Estimated by a model fitted to DFT

At the surrogate HSE06 level, the Be_Hf-C_O complex in polar orthorhombic HfO2 shows a binding energy of the pair in charge state +4 of 4.82 eV.
At the estimated HSE06 level, the first-neighbour pair formed by substitutional C on the Ge site and the Cl_i defect in diamond-cubic Ge (Fd-3m) shows an equilibrium binding energy at mid-gap of 0.5 eV.
At the ML-predicted HSE06 level, the Mg_Y-V_O pair in cubic Y2O3 shows a complex binding energy with E_F at mid-gap of 1.3 eV.
At the surrogate HSE06 level, the 1NN complex of Ti occupying one Zn site with Ga on the Zn sublattice in wurtzite ZnO shows an energy released by the reaction Ga_Zn(+1) + Ti_Zn(+1) → Ga_Zn–Ti_Zn(+2) of -0.51 eV.
At the ML-estimated HSE06 level, the B_Ga-Fe_i complex in cubic GaAs shows a binding energy for all-neutral constituents of 0.12 eV.
At the ML-predicted HSE06 level, La on Mo's site next to interstitial F in bulk 2H-MoS2 shows a binding energy evaluated at mid-gap of 0.18 eV.
According to surrogate HSE06, a nearest-neighbor pair of a H_i interstitial and As in place of one O atom in monoclinic ZrO2 has a binding energy (positive if they attract) (As_O(+3) + H_i(+1) → As_O–H_i(+4)) of 0 eV.
According to ML-HSE06, Ga on Be's site next to interstitial C in wurtzite BeO has a binding energy (positive if they attract) (Ga_Be(-1) + C_i(-2) → Ga_Be–C_i(-3)) of 0.64 eV.
At the ML-predicted HSE06 level, the Cu_i-Na_i pair in 4H-SiC (P63mc) shows a binding energy (positive if they attract) (Cu_i(-1) + Na_i(+1) → Cu_i–Na_i(0)) of 0.98 eV.
According to surrogate HSE06, a single Cl interstitial paired with Ge substituting for C at nearest-neighbour distance in diamond has a pair binding energy for a Fermi level at mid-gap of 0.12 eV.
At the ML-estimated HSE06 level, a nearest-neighbor pair of substitutional Zr on the Mg sublattice and a P atom occupying a Mg site in rock-salt MgO shows a binding energy (positive if they attract) (Fermi level at mid-gap) of -0.17 eV.
According to ML-HSE06, P on Zr's site next to W on Hf's site in Hf0.5Zr0.5O2 in hafnia's polar orthorhombic form, with Hf and Zr in alternate (001) planes has an energy gain upon P_Zr(-1) + W_Hf(-1) → P_Zr–W_Hf(-2) of 0.33 eV.
At the ML-HSE06 level, a nearest-neighbor pair of Ti replacing a Ga atom and K substituting for Ga in β-Ga2O3 shows a binding energy (positive if they attract) (between neutral defects) of 2.96 eV.
At the estimated HSE06 level, a single Li atom replacing In next to the Ga-on-In substitution in bixbyite In2O3 (Ia-3) shows a complex binding energy, Ga_In(0) + Li_In(+1) → Ga_In–Li_In(+1) of 0.41 eV.
At the estimated HSE06 level, As on Al's site next to Sc on Al's site in θ-Al2O3 shows a pair binding energy (As_Al(+2) + Sc_Al(0) → As_Al–Sc_Al(+2)) of 0.06 eV.
According to estimated HSE06, N occupying one O site and one Ti atom in place of a host Sn atom on neighbouring sites in rutile SnO2 has a complex binding energy, N_O(+4) + Ti_Sn(0) → N_O–Ti_Sn(+4) of 0.74 eV.
At the ML-predicted HSE06 level, yttrium at a scandium site beside tungsten replacing a scandium atom in bixbyite Sc2O3 shows a stabilization energy of the pair in W_Sc(+3) + Y_Sc(0) → W_Sc–Y_Sc(+3) of 0.17 eV.
According to surrogate HSE06, Zr in place of one Ga atom beside Li at a Ga site in alpha-GaN has a complex binding energy for total charge 0 of 0.74 eV.
According to ML-estimated HSE06, Hf substituting for Si and substitutional La on the Si site on neighbouring sites in β-Si3N4 has a complex binding energy for total charge +1 of 0.51 eV.
At the ML-HSE06 level, substitutional Ga on the B site paired with a vacancy on the B sublattice at nearest-neighbour distance in zinc-blende BAs shows a binding energy of the complex formed via Ga_B(0) + v_B(-2) → Ga_B–v_B(-2) of 0.47 eV.
According to ML-estimated HSE06, Sb at a Ga site paired with a Se_P substitution in zinc-blende GaP has a binding energy (positive if they attract) (Sb_Ga(0) + Se_P(+1) → Sb_Ga–Se_P(+1)) of 0.38 eV.
At the ML-HSE06 level, Sn replacing a Ti atom beside Sb at a Ti site in rutile TiO2 shows a binding energy of the pair in charge state +1 of -0.09 eV.
According to ML-predicted HSE06, interstitial H and a single Sc atom replacing Zn on neighbouring sites in ZnTe (F-43m) has a binding energy (positive if they attract) (Sc_Zn(+1) + H_i(+1) → Sc_Zn–H_i(+2)) of -0.13 eV.
At the ML-predicted HSE06 level, Mg on the In sublattice as a nearest neighbour of Na on the Ga sublattice in InGaZnO4 (P2/m) (an ordered alloy) shows a stabilization energy of the pair in Mg_In(-1) + Na_Ga(0) → Mg_In–Na_Ga(-1) of 0.35 eV.